Machine-learning estimates, not calculations

Compound & Theory & Work of separation per unit area [J m-2] \\
\hline
I4/mmm Ba3In2O6(001) on P63/mmc CaIn2P2(10-10) & surrogate r²SCAN+rVV10 & 0.9 \\